Values estimated by a neural network for materials that may not exist (not calculations).

We ran ML-r2SCAN+rVV10 shifted to the HSE06 gap on C22H24O4Se2 (P-1) and found that its E_onset (direct absorption, α = 1/μm) is 4.03 eV.

We ran ML-r2SCAN shifted to the HSE06 gap on Cd6GeAs8Pb (Cc) and found that its E_onset (direct absorption, α = 1/μm) is 0.75 eV.

When InMgKCl6 (P-31c) is calculated with ML-r2SCAN+rVV10 shifted to the HSE06 gap, the E_onset (direct absorption, α = 1/μm) is 5.47 eV.

When LiVF5 (C2/c) is calculated with ML-r2SCAN+U+rVV10 shifted to the HSE06 gap, the E_onset (direct absorption, α = 1/μm) is 4.05 eV.

When Mo2Sc18SeO36 (P-3) is calculated with ML-r2SCAN shifted to the HSE06 gap, the E_onset (direct absorption, α = 1/μm) is 3.89 eV.

We ran ML-r2SCAN+U+rVV10 shifted to the HSE06 gap on CoZn2MgCl8 (P1) and found that its E_onset (direct absorption, α = 1/μm) is 4.62 eV.

When Zn3AgRbO4 (Cm) is calculated with ML-r2SCAN shifted to the HSE06 gap, the E_onset (direct absorption, α = 1/μm) is 2.46 eV.

When Np2O3Cl4 (P-1) is calculated with ML-r2SCAN+rVV10 shifted to the HSE06 gap, the E_onset (direct absorption, α = 1/μm) is 2.78 eV.

We ran ML-r2SCAN+U shifted to the HSE06 gap on Fe2CoLaO8 (Cm) and found that its E_onset (direct absorption, α = 1/μm) is 1.89 eV.

We ran ML-r2SCAN+U shifted to the HSE06 gap on Co5Mn2V4O18H2 (P-1) and found that its E_onset (direct absorption, α = 1/μm) is 3.10 eV.

We ran ML-r2SCAN shifted to the HSE06 gap on CuSrF6 (P-1) and found that its E_onset (direct absorption, α = 1/μm) is 2.21 eV.

We ran ML-r2SCAN shifted to the HSE06 gap on Nd3Si2Se8I (C2/c) and found that its E_onset (direct absorption, α = 1/μm) is 3.04 eV.

We ran ML-r2SCAN+U shifted to the HSE06 gap on Cu5Fe4Y8Sr4O28 (P2_1) and found that its E_onset (direct absorption, α = 1/μm) is 1.57 eV.

We ran ML-r2SCAN+rVV10 shifted to the HSE06 gap on C24H32FeN8Se4 (P-1) and found that its E_onset (direct absorption, α = 1/μm) is 2.99 eV.

When In2ZnSeTe3 (P2/m) is calculated with ML-r2SCAN+rVV10 shifted to the HSE06 gap, the E_onset (direct absorption, α = 1/μm) is 1.59 eV.

We ran ML-r2SCAN shifted to the HSE06 gap with spin–orbit coupling on Pb2AgNaBr6 (R3) and found that its E_onset (direct absorption, α = 1/μm) is 3.06 eV.